According to ML-r2SCAN, O15Pb5Ta4 (R32, no. 155) (remark: without LO-TO splitting) has a maximum zone-center phonon frequency (no LO-TO splitting) of 879 1/cm. At the ML-r2SCAN level, HfO4Sn (Cmmm, no. 65) shows an optical dielectric constant calculated with r2SCAN of 4.19. At the ML-r2SCAN+rVV10 with HSE06 band edges level, the tetragonal Na4OI2 (001)/tetragonal CuInSe2 (110) heterointerface shows a valence-band edge of Na4OI2 above that of CuInSe2 of -0.40 eV. According to ML-r2SCAN+rVV10, ordered InSb0.2P0.8 (Cmc21, no. 36) has a G of 30.3 GPa. At the ML-r2SCAN+rVV10 level, amorphous In72Hf17Ga11 oxide (remark: a learned potential made the glass) shows an E_form of -2.18 eV per atom. According to ML-r2SCAN+rVV10, Ca2LiPd (Fm-3m, no. 225) has a bulk modulus B of 35.1 GPa. At the ML-r2SCAN level, CoPd5Cd2Bi2Se4 (Cmc21) shows a predicted energy band gap of 0.00 eV. According to ML-r2SCAN+rVV10 with HSE06 band edges, P63/mmc RhTe(10-11) on P63mc ZnS(10-10) [4H polytype], fit 3 (remark: this method failed a lab check) has a φ_Bn of 1.77 eV. According to ML-HSE06, amorphous Si87Re13 oxynitride with 13% N (remark: a learned potential made the glass) has a predicted band gap (tail states included) of 3.73 eV. According to an ML model of a learned potential, a-Si0.83La0.17O1.441N0.316 has a density ρ of 3.17 g/cc. At the ML-r2SCAN level, GeNa4O3 (Cc, no. 9) (remark: without LO-TO splitting) shows a maximum zone-center phonon frequency (no LO-TO splitting) of 679 1/cm. According to ML-r2SCAN, Mo2Rh9Te18 (P-1, no. 2) has a formation energy from the elements of -0.40 eV per atom. At the ML-r2SCAN level, As3Co4Ge (Pm, no. 6) shows a bulk modulus B of 162 GPa. According to ML-HSE06 on a learned potential's paths, Vac_Br migration in Br2Ni (R-3m, no. 166) (ion charge: -1, path: the easiest) has a migration energy of 1.10 eV. At the ML-r2SCAN with HSE06 band edges level, the Ta2Co/AlGaAs2 (110) metal-semiconductor junction (remark: this method failed a lab check) shows a φ_Bn of 0.79 eV. At the ML-r2SCAN+rVV10 level, Zn(0001) on TaN-ended Ta2N(10−11) (ε-Fe2N structure) (remark: this method failed a lab check) shows a work of separation of 1.84 J/m^2. According to ML-r2SCAN+rVV10, C9H14N2O2 (P3m1, no. 156) has an electron band mass of 5.0 m₀. At the ML-HSE06 level, the (010) surface of Bi2WO7 (Cc) (from the bulk band edges) shows an ionization potential (IP) of 7.44 eV. At the ML-r2SCAN+rVV10 with HSE06 band edges level, the trigonal SiO2 (10-10)/rhombohedral MgB9N (0001) heterointerface shows a valence-band edge of SiO2 above that of MgB9N of -3.76 eV. According to ML-r2SCAN, RhRu2Zn6 (P-1, no. 2) has a formation energy from the elements of -0.18 eV per atom. At the ML-PBEsol level, LiGa6Cu3Pt2O12 (R-3m) shows a G of 65 GPa. According to ML-HSE06, GaIn2O9TlW (P-1, no. 2) has an ε_∞ of 4.77. According to ML-r2SCAN, a neutral In vacancy defect (Vac_In) in In5W2 (C2/m, no. 12) (In-rich) has a formation energy E_f of 1.01 eV. At the ML-r2SCAN level, an amorphous SiO2/HfO2 stack with an oxide layer whose cations are 75% phosphorus and 25% strontium (remark: a learned potential made the glass; this method failed a lab check; the HfO2 is largely crystalline) shows a ΔV_T of -0.615 V. At the ML-r2SCAN with HSE06 band edges level, a substitutional N impurity at the O site (N_O) in LiO2Pr (P21/c, no. 14) (remark: further charges may be stable; 4f levels left out) shows a (−/0) CTL above the VBM of 1.97 eV. At the ML-r2SCAN level, the IrGe/GaSb (100) metal-semiconductor junction shows an interfacial energy of 0.70 J/m^2. At the ML-r2SCAN+rVV10 level, NaKPuH6 (P-31c) shows a hole mass of 12.3 m₀. At the ML-r2SCAN level, RbAuS3 (C2/c) shows a formation energy from the elements of -0.54 eV per atom. At the ML-r2SCAN level, a (01-12)-oriented surface of F6GeHg (R-3, no. 148) shows an ionization potential (IP) of 9.86 eV. At the ML-r2SCAN level, a (211)-oriented surface of BNi6Th2 (Fm-3m, no. 225) shows a work function Φ of 3.56 eV. At the ML-r2SCAN+rVV10 with HSE06 band edges level, ML ZrNCl supported on Ag (111) (remark: this method failed a lab check) shows a φ_Bn of 0.12 eV. At the ML-r2SCAN+rVV10 level, monolayer MoSi2N4 on AuIn2(111) shows an unrelaxed separation energy per unit area of 0.29 J/m^2.